Co9HfIn2 (No. 166) by ML-r²SCAN -> predicted electronic band gap 0.00 eV
NpNiCl6 (No. 162) by ML-r2SCAN+U+rVV10 -> effective mass (holes) 12.5 m_e